ML-r2SCAN predicts that crystalline HfTiN2 in contact with a-SiO2 (remark: a learned potential made the glass) has an unrelaxed W_sep of 1.22 J/m². ML-r2SCAN predicts that crystalline YNbC2 in contact with a-HfO2 (remark: a learned potential made the glass) has an unrelaxed W_sep of 2.49 J/m². ML-r2SCAN predicts that Au3Ti in contact with a-HfO2 (remark: a learned potential made the glass) has an unrelaxed W_sep of 2.16 J/m². ML-r2SCAN predicts that Co3In in contact with a-ZrO2 (remark: a learned potential made the glass) has an unrelaxed W_sep of 0.57 J/m². ML-r2SCAN gives crystalline MgMo in contact with a-HfO2, with 7 O/nm² at the interface (remark: a learned potential made the glass) an unrelaxed W_sep of 3.26 J/m². ML-r2SCAN predicts that Mg3Ba on amorphous ZrO2 (remark: a learned potential made the glass) has an unrelaxed W_sep of 2.13 J/m². ML-r2SCAN gives Hf3Y on amorphous HfO2 (remark: a learned potential made the glass) an unrelaxed W_sep of 3.64 J/m². ML-r2SCAN gives Pt3C in contact with a-HfO2 (remark: a learned potential made the glass) an unrelaxed W_sep of 1.60 J/m². ML-r2SCAN predicts that crystalline MoVN2 in contact with a-HfO2 (remark: a learned potential made the glass) has an unrelaxed W_sep of 1.96 J/m². ML-r2SCAN gives Nb3Ir in contact with a-SiO2 (remark: a learned potential made the glass) an unrelaxed W_sep of 2.04 J/m². ML-r2SCAN predicts that RuZr in contact with a-Al2O3, with 2 O/nm² at the interface (remark: a learned potential made the glass) has an unrelaxed W_sep of 3.16 J/m². ML-r2SCAN gives crystalline Ti3Hf on amorphous HfO2 (remark: a learned potential made the glass) an unrelaxed W_sep of 4.38 J/m². ML-r2SCAN gives Au3Lu on amorphous ZrO2 (remark: a learned potential made the glass) an unrelaxed W_sep of 2.07 J/m². ML-r2SCAN gives Y3Pt on amorphous Al2O3 (remark: a learned potential made the glass) an unrelaxed W_sep of 3.54 J/m². ML-r2SCAN predicts that largely disordered NiY in contact with a-HfO2, with 2 O/nm² at the interface (remark: a learned potential made the glass) has an unrelaxed W_sep of 3.91 J/m². ML-r2SCAN predicts that crystalline Ti3NbN4 in contact with a-HfSiO4 (remark: a learned potential made the glass) has an unrelaxed W_sep of 1.00 J/m². ML-r2SCAN predicts that Al3Ru in contact with a-HfO2 (remark: a learned potential made the glass) has an unrelaxed W_sep of 2.07 J/m². ML-r2SCAN gives Au3Ir in contact with a-HfO2 (remark: a learned potential made the glass) an unrelaxed W_sep of 0.73 J/m². ML-r2SCAN gives largely disordered Zn3Ca in contact with a-HfO2, with 7 O/nm² at the interface (remark: a learned potential made the glass) an unrelaxed W_sep of 3.21 J/m². ML-r2SCAN predicts that crystalline AuPt on amorphous HfSiO4 (remark: a learned potential made the glass) has an unrelaxed W_sep of 0.50 J/m². ML-r2SCAN predicts that crystalline Nb3GaN4 in contact with a-ZrO2 (remark: a learned potential made the glass) has an unrelaxed W_sep of 1.99 J/m². ML-r2SCAN gives crystalline MoWC2 in contact with a-Al2O3, with 4.5 O/nm² at the interface (remark: a learned potential made the glass) an unrelaxed W_sep of 2.19 J/m². ML-r2SCAN predicts that largely disordered WNb on amorphous HfO2 with 2 O/nm² between them (remark: a learned potential made the glass) has an unrelaxed W_sep of 3.24 J/m². ML-r2SCAN gives AlHf in contact with a-SiO2 (remark: a learned potential made the glass) an unrelaxed W_sep of 1.64 J/m². ML-r2SCAN predicts that Os in contact with a-ZrO2 (remark: a learned potential made the glass) has an unrelaxed W_sep of 2.27 J/m². ML-r2SCAN gives crystalline NbWC2 on amorphous ZrO2 with 7 O/nm² between them (remark: a learned potential made the glass) an unrelaxed W_sep of 2.63 J/m². ML-r2SCAN predicts that crystalline Hf3Ru on amorphous HfO2 (remark: a learned potential made the glass) has an unrelaxed W_sep of 3.98 J/m². ML-r2SCAN gives CoTi in contact with a-ZrO2 (remark: a learned potential made the glass) an unrelaxed W_sep of 3.68 J/m². ML-r2SCAN gives Mo3Al on amorphous HfO2 with 7 O/nm² between them (remark: a learned potential made the glass) an unrelaxed W_sep of 3.00 J/m². ML-r2SCAN predicts that Nb3Pt in contact with a-SiO2 (remark: a learned potential made the glass) has an unrelaxed W_sep of 1.82 J/m². ML-r2SCAN predicts that crystalline Cr3Hf in contact with a-ZrO2, with 2 O/nm² at the interface (remark: a learned potential made the glass) has an unrelaxed W_sep of 4.09 J/m². ML-r2SCAN gives Ba3Ir in contact with a-HfO2, with 2 O/nm² at the interface (remark: a learned potential made the glass) an unrelaxed W_sep of 2.44 J/m².